Task: estimate the ML-r2SCAN+U result for sodium copper nickel fluoride (NaCuNi2F7) (C2/c).
Answer: predicted E_gap 2.4 eV

Task: estimate the ML-DFT (r2SCAN) result for Ag2AlGaSeTe3 (P1) (temperature: 300).
Answer: average lattice thermal conductivity κL at 300 K without isotope scattering (Boltzmann transport equation, r2SCAN) 1.1 W/mK

Task: estimate the ML-DFT (r2SCAN) result for Al2Ga2Ge3 (Fddd).
Answer: formation energy per atom 0.1 eV/atom

Task: estimate the ML-hybrid DFT (HSE06) result for amorphous Sb61Ti33Mg6 oxide (remark: a learned potential made the glass).
Answer: predicted Eg including tail states 3.8 eV